Estimates, from a fitted model

Columns: ML-estimated low-frequency dielectric constant; ML-estimated band gap energy [electron volts]; ML-estimated melting temperature T_m [kelvins]; ML-estimated formation enthalpy per atom [eV atom⁻¹]
Na1.58Ag0.42MoO4: 7.6 3.4 1008 -1.93
In5Bi3O12: 20 2.6 1568 -1.64
VH10SeN3O2: 6.3 2.6 516 -0.65
TaLaCa2O6: 29 4.7 2458 -3.47
Tm6CaS10: 16 2.6 1856 -2.33
PrSr4B3O10: 11 5.7 1801 -3.22
FeTaCeO6: 29 2.2 1843 -2.94
Nb2ZrCaO8: 26 4.3 1942 -3.27
Zn2W3O8: 13 1.8 1635 -1.95
MgCa2SO6: 10 6.7 1711 -2.81
Co2AlEuO6 [P6_3/mmc, hexagonal]: 15 1.6 1766 -2.39
Nb2Lu2Gd2Ca4O15: 24 4.1 2210 -3.50
Na3SiH3S5: 6.8 4.1 668 -0.87
Sm2NiRuO6: 19 0.67 1855 -2.55
PbZr0.16Ti0.84O3: 120 3.7 1381 -2.55
Sr2Rb2GeSe5: 9 2.4 1210 -1.50
PbSn0.7Ti0.3O3: 330 3.4 1443 -1.89
Y0.8Al0.2N: 30 2.3 2328 -1.78
Br0.94Cl0.06: 4.7 2.0 259 -0.07
Cs0.5Rb0.5K2HoP2O8: 9 7.0 1539 -2.93
GdSiNbO6 [Pnma, orthorhombic]: 20 4.3 1877 -3.29
MnO4Tb2: 14 3.3 2117 -3.36
Sr4AsSbS [I4mm, tetragonal]: 22 1.4 1713 -1.52
SrBrI: 9 5.5 944 -2.24
Ba2Ca0.2Mg0.8Ge2O7: 9 5.2 1734 -2.73
RuSr4O6: 14 1.1 1979 -2.66
CaCo0.92Ga0.0128Al0.1472Si1.92O6: 8 3.9 1661 -2.94
SCl4: 4.8 3.3 254 -0.30
BaSn0.9Mn0.1Ge3O9: 9 4.3 1693 -2.18
LiRuBO4 [I-4]: 8 1.5 1244 -1.96
CdAlSiHO5: 9 5.4 1472 -2.52
Ba2MnSiO6 [R3]: 13 2.5 1845 -2.95